β-Al1.25In0.25Ga0.5O3/β-Al0.75In0.5Ga0.75O3, pseudomorphic on β-Al0.75Ga1.25O3(−201) / an ML model of a dielectric-dependent hybrid with spin–orbit coupling (remark: this method failed a lab check) / electron barrier from the first layer into the second -0.63 eV
LaScO3/KTaO3, pseudomorphic on SrTiO3(001) / an ML model of a dielectric-dependent hybrid with spin–orbit coupling (remark: this method failed a lab check) / electron barrier from the first layer into the second -2.68 eV
Ba0.5Sr0.5ZrO3/LaYO3, pseudomorphic on K0.5Ag0.5TaO3(001) / an ML model of a dielectric-dependent hybrid with spin–orbit coupling (remark: this method failed a lab check) / electron barrier from the first layer into the second 1.85 eV
LaAl0.25Y0.75O3/BaSnO3, pseudomorphic on NaTaO3(001) / an ML model of a dielectric-dependent hybrid with spin–orbit coupling (remark: this method failed a lab check) / electron barrier from the first layer into the second -3.72 eV
SrZr0.5Ti0.5O3/Ba0.5Pb0.5HfO3, pseudomorphic on SrZrO3(001) / an ML model of a dielectric-dependent hybrid with spin–orbit coupling (remark: this method failed a lab check) / electron barrier from the first layer into the second 0.37 eV
BiGaO3/BaGeO3, pseudomorphic on NaTa0.25Sb0.75O3(001) / an ML model of a dielectric-dependent hybrid with spin–orbit coupling (remark: this method failed a lab check) / electron barrier from the first layer into the second -2.33 eV
La0.5Bi0.5Ga0.75In0.25O3/NaSbO3, pseudomorphic on LaGaO3(001) / an ML model of a dielectric-dependent hybrid with spin–orbit coupling (remark: this method failed a lab check) / electron barrier from the first layer into the second -2.14 eV
Ca0.5Pb0.5ZrO3/Ba0.5Ca0.5Zr0.75Ge0.25O3 on Ba0.5Sr0.5Zr0.75Hf0.25O3(001) / an ML model of a dielectric-dependent hybrid with spin–orbit coupling (remark: this method failed a lab check) / electron barrier from the first layer into the second -0.05 eV
β-Al0.25In0.5Ga1.25O3/β-Al0.75In0.5Ga0.75O3 on β-Ga2O3(010) / an ML model of a dielectric-dependent hybrid with spin–orbit coupling (remark: this method failed a lab check) / electron barrier from the first layer into the second 0.27 eV
PbSnO3/K0.5Na0.5TaO3 on SrHf0.5Ge0.5O3(001) / an ML model of a dielectric-dependent hybrid with spin–orbit coupling (remark: this method failed a lab check) / electron barrier from the first layer into the second 0.11 eV
KTaO3/Ba0.5Pb0.5TiO3, pseudomorphic on K0.5Na0.5NbO3(001) / an ML model of a dielectric-dependent hybrid with spin–orbit coupling (remark: this method failed a lab check) / electron barrier from the first layer into the second -0.21 eV
NaTaO3/K0.5Na0.5TaO3, pseudomorphic on SrHf0.25Ti0.75O3(001) / an ML model of a dielectric-dependent hybrid with spin–orbit coupling (remark: this method failed a lab check) / electron barrier from the first layer into the second -0.23 eV
BaZrO3/BiGa0.5Lu0.5O3, pseudomorphic on LaInO3(001) / an ML model of a dielectric-dependent hybrid with spin–orbit coupling (remark: this method failed a lab check) / electron barrier from the first layer into the second -0.77 eV
PbTiO3/Ba0.5Pb0.5Hf0.25Ti0.75O3 on Sr0.5Pb0.5Hf0.75Sn0.25O3(001) / an ML model of a dielectric-dependent hybrid with spin–orbit coupling (remark: this method failed a lab check) / electron barrier from the first layer into the second -0.01 eV
SrTi0.75Ge0.25O3/CaSnO3 on KTa0.5Nb0.5O3(001) / an ML model of a dielectric-dependent hybrid with spin–orbit coupling (remark: this method failed a lab check) / electron barrier from the first layer into the second 0.31 eV
SrSnO3/KTaO3 on SrTiO3(001) / an ML model of a dielectric-dependent hybrid with spin–orbit coupling (remark: this method failed a lab check) / electron barrier from the first layer into the second -0.50 eV